Machine-learning estimates, not calculations

Crystal; Method; Remark; Work of separation [J/m²]
Fm-3m CaTe(100) on P4/nmm BaHCl(001); ML-estimated r2SCAN+rVV10; -; 0.74
orthorhombic CrB(010)/cubic ScPt3(111) junction; ML-estimated r2SCAN+rVV10; -; 4.26
Cmcm LaRh(010) on P-43m Cu3TaS4(110); ML-estimated r2SCAN+rVV10; this method failed a lab check: work of separation; 1.43
orthorhombic BaPd(010)/cubic Na2Te(111) junction; ML-estimated r2SCAN+rVV10; this method failed a lab check: work of separation; 0.47
orthorhombic YGe(111)/hexagonal Tb(10-11) junction; ML-estimated r2SCAN+rVV10; -; 2.06
TiAl(101) on a MgWO4(−111) substrate; ML-estimated r2SCAN+rVV10; this method failed a lab check: a work of adhesion's change between two substrates; 1.61
Fddd Sc2S3(001) on P2/c ScNbO4(110); ML-estimated r2SCAN+rVV10; -; 0.84
cubic Li(110)/orthorhombic Pd2B(110) junction; ML-estimated r2SCAN+rVV10; -; 2.43
cubic LaZn(100)/orthorhombic ScGe2(021) junction; ML-estimated r2SCAN+rVV10; -; 2.61
Fm-3m Pb(111) on Pm-3m YPt3(100); ML-estimated r2SCAN+rVV10; -; 2.9
cubic Co2FeAl(110)/cubic FeNi3(110) junction; ML-estimated r2SCAN+rVV10; -; 4.2
Fm-3m CoSi2(111) on C2/c BiO2(111); ML-estimated r2SCAN+rVV10; this method failed a lab check: work of separation; 4.02
cubic MgAu(111)/tetragonal TaAs(103) junction; ML-estimated r2SCAN+rVV10; -; 1.56
cubic Na(111)/cubic K2Te(111) junction; ML-estimated r2SCAN+rVV10; this method failed a lab check: work of separation; 0.38
cubic TmAu(100)/cubic NdCd(100) junction; ML-estimated r2SCAN+rVV10; -; 2.65
tetragonal Gd2BiO2(001)/tetragonal TiAl(001) junction; ML-estimated r2SCAN+rVV10; -; 4
monoclinic Ni3Sn4(001)/rhombohedral Bi2GeTe4(0001) junction; ML-estimated r2SCAN+rVV10; this method failed a lab check: work of separation; 0.75
cubic LaTe(100)/tetragonal AlGaAs2(001) [zincblende (100)] junction; ML-estimated r2SCAN+rVV10; this method failed a lab check: work of separation; 1.2
hexagonal Ti(0001)/cubic TbHg(110) junction; ML-estimated r2SCAN+rVV10; -; 3.09
Fm-3m HfC(100) on Pm-3m ErMg(100); ML-estimated r2SCAN+rVV10; -; 2.32
P42/mnm MgF2(110) on I-42d CuInTe2(001); ML-estimated r2SCAN+rVV10; -; 0.38
cubic ZnTe(111)B/cubic SrCl2(111) junction; ML-estimated r2SCAN+rVV10; -; 0.2
hexagonal Ti(0001)/cubic Nb(110) junction; ML-estimated r2SCAN+rVV10; -; 4.43
hexagonal ZrTe(11-20)/hexagonal Ru(10-11) junction; ML-estimated r2SCAN+rVV10; -; 3.3
cubic PbS(100)/rhombohedral BiAlO3(11-20) junction; ML-estimated r2SCAN+rVV10; -; 0.73
C2/m TaSb2(20-1) on P4/mmm FeNi(101); ML-estimated r2SCAN+rVV10; -; 2.52
tetragonal Ta2Si(101)/tetragonal PbTiO3(100) junction; ML-estimated r2SCAN+rVV10; this method failed a lab check: work of separation; 2.38
P-3m1 PtTe2(0001) on P6222 TaGe2(10-10); ML-estimated r2SCAN+rVV10; -; 1.32
hexagonal AlTi4N3(0001)/tetragonal CuAl2(211) junction; ML-estimated r2SCAN+rVV10; -; 4.06
orthorhombic GeS(100)/trigonal BaMg2As2(10-11) junction; ML-estimated r2SCAN+rVV10; -; 0.49
tetragonal CdZnTe2(001) [zincblende (100)]/tetragonal CdSnAs2(100) junction; ML-estimated r2SCAN+rVV10; -; 0.44
Fm-3m HoTe(100) on P41212 Ti5Si4(001); ML-estimated r2SCAN+rVV10; -; 1.69